Rough figures, taken from calculations and perturbed at random

At the approximate HSE06 hybrid DFT level, the Ta$_{\mathrm{W}}$–N$_{\mathrm{S}}$ center in 2H-tungsten disulfide in P6$_3$/mmc, no. 194 shows an ε(-1/0) − E$_v$ of 0.28 eV.
According to approximate HSE06 hybrid DFT, the Ti$_{\mathrm{Si}}$–Si$_{\mathrm{N}}$ center in beta-silicon nitride has an ε(0/+1) − E$_v$ of 3.22 eV.
According to approximate HSE06 hybrid DFT, the Ta$_{\mathrm{W}}$–O$_{\mathrm{Se}}$ center in 2H-tungsten diselenide has an ε(-1/0) − E$_v$ of 0.17 eV.
At the approximate HSE06 hybrid DFT level, the P$_{\mathrm{Si}}$–B$_{\mathrm{Si}}$ center in sinoite (disilicon dinitride oxide) (remark: some electrons of B_Si–P_Si(-4) may be the host's own; B_Si–P_Si(-4) may not be converged; the host may rearrange around B_Si–P_Si(-4)) shows an ε(-4/-2) − E$_v$ of 6.8 eV.
According to approximate HSE06 hybrid DFT, the H$_{\mathrm{i}}$–Ge$_{\mathrm{Y}}$ center in cubic yttrium oxide has an ε(0/+2) − E$_v$ of 3.39 eV.
According to approximate HSE06 hybrid DFT, interstitial O in 4H-SiC in P63mc has an ε(0/+1) − E$_v$ of 0.34 eV.
According to approximate HSE06 hybrid DFT, the F$_{\mathrm{i}}$–Mg$_{\mathrm{Zn}}$ center in IGZO in P2/m, no. 10 (alloy in an ordered configuration) (remark: Mg_Zn–F_i can rearrange into a lower defect) has an ε(-1/0) − E$_v$ of 0.39 eV.
At the approximate HSE06 hybrid DFT level, the Ti$_{\mathrm{Hf}}$–F$_{\mathrm{O}}$ center in hafnium silicate in I4$_1$/amd, no. 141 (remark: some electrons of F_O–Ti_Hf(-4) may be the host's own) shows an ε(-4/-3) − E$_v$ of 7.04 eV.
At the approximate HSE06 hybrid DFT level, the S$_{\mathrm{O}}$–Mg$_{\mathrm{Hf}}$ center in monoclinic hafnium oxide (remark: Mg_Hf–S_O(+6) may not be converged; Mg_Hf–S_O(+4) may not be converged) shows an ε(+4/+6) − E$_v$ of 0.91 eV.
At the approximate HSE06 hybrid DFT level, the Ga$_{\mathrm{Si}}$–B$_{\mathrm{Si}}$ center in silicon shows an ε(-2/-1) − E$_v$ of 0.34 eV.
At the approximate HSE06 hybrid DFT level, the V$_{\mathrm{O}}$–Sc$_{\mathrm{Mg}}$ center in magnesium oxide shows an ε(+1/+2) − E$_v$ of 2.76 eV.
According to approximate HSE06 hybrid DFT, the V$_{\mathrm{Al}}$–N$_{\mathrm{O}}$ center in theta-alumina (remark: N_O–v_Al(-3) may not be converged; N_O–v_Al(-4) may not be converged; N_O–v_Al can rearrange into a lower defect) has an ε(-4/-3) − E$_v$ of 4.01 eV.
According to approximate HSE06 hybrid DFT, the Ge$_{\mathrm{Zr}}$–C$_{\mathrm{O}}$ center in monoclinic zirconia in P2$_1$/c, no. 14 (remark: the host may rearrange around C_O–Ge_Zr(+6); C_O–Ge_Zr(+6) may not be converged) has an ε(+4/+6) − E$_v$ of 1.2 eV.
At the approximate HSE06 hybrid DFT level, the Zr$_{\mathrm{Al}}$–Ca$_{\mathrm{Al}}$ center in aluminum nitride shows an ε(+1/+2) − E$_v$ of -0.02 eV.
According to approximate HSE06 hybrid DFT, C on O's site next to Hf on Si's site in α-quartz SiO2 in P3221 (remark: C_O–Hf_Si(-1) has rearranged away from the named sites; C_O–Hf_Si(-2) has rearranged away from the named sites) has an ε(-2/-1) − E$_v$ of 4.95 eV.
According to approximate HSE06 hybrid DFT, the Mg$_{\mathrm{Ga}}$–Al$_{\mathrm{Ga}}$ center in gallium nitride has an ε(-1/0) − E$_v$ of 0.25 eV.